A machine-learned model estimated all of the following values to approximate the stated functional; they are not calculations or measurements. Some random noise has been added.

At the ML-HSE06 level, the neutral-state binding energy for Mn occupying one Si site and W substituting for Si on neighbouring sites in SiGe, ordered as zinc blende (the real alloy is random) is 0.7 eV.
The ML-r2SCAN relaxed interfacial work of separation for the Ag(111)/rutile-type TiO2(110) interface after the addition of H at a coverage of 1/4 ML (remark: not checked against measurements) is 0.35 J/m².
The ML-r2SCAN data give the separation energy per unit area (after relaxation, impurity kept on the side that minimizes the energy) for the interface between W(110) and α-cristobalite-type SiO2(111) containing 0.40 ML of Cr (remark: not checked against measurements) as 1.6 J/m2.
Next is a layer of Ag(111) on a substrate of OsB2(210) (ruthenium diboride structure) with B at 13.8 atoms per nm² sandwiched between them (remark: this method has passed no lab check, and failed one on pairs that react), where ML-r2SCAN+rVV10 puts the work of separation (relaxed separated slabs minus the joined interface, per unit area, with the impurity on its preferred side) at about 1.6 J/m2.
According to ML-HSE06, the pair dissociation energy (energy needed to split the neutral pair into isolated neutral defects) for an extra Ta atom between lattice sites and substitutional Sc on the Ca site on neighbouring sites in fluorite CaF2 equals about 0.0 eV.
If you need the relaxed separation energy per unit area for the Ir(111)-on-GeO2(0001) (quartz structure) interface carrying a sheet density of 1.2e15 O atoms per cm² (remark: this method failed a lab check: a work of adhesion's change between two substrates), ML-r2SCAN+rVV10 gives about 0.47 J/m².
The ML-HSE06 result for the defect binding energy (pair and separate parts all uncharged, positive means bound) of the nearest-neighbour configuration of interstitial Li and the Te_O substitutional defect in ZrO2 is about 0.1 eV.
In the case of a pair of adjacent defects in rutile TiO2 comprising a single S atom replacing O and F at an interstitial site, the neutral-state binding energy from ML-HSE06 is 1.9 eV.
The short answer is that the ML-r2SCAN work of adhesion (energy per area to part the interface into relaxed surfaces, leaving the impurity where the energy is lower) for IrO2(101) (rutile structure) coated with Ag(001), with 13.3 atoms/nm² of Cr at the boundary (remark: not checked against measurements) is 1.95 J/m².
Our ML-HSE06 estimate of the binding energy (energy released when two neutral defects form a neutral pair) for the N_Ge substitutional defect and the Si vacancy in adjacent positions in the SiGe (F-43m) lattice is 2.1 eV.
Method: ML-HSE06; property: binding energy; structure: the N_i defect and a single Mo atom replacing Si on neighbouring sites in zircon, ZrSiO4 (remark: all defects neutral); value: 3.1 eV.
[ML-r2SCAN] The bulk-to-interface segregation energy for the Mn interstitial at the boundary between Ge(001) and a film of Lu3Si5 (remark: an idealized interface) is -3.73 eV.
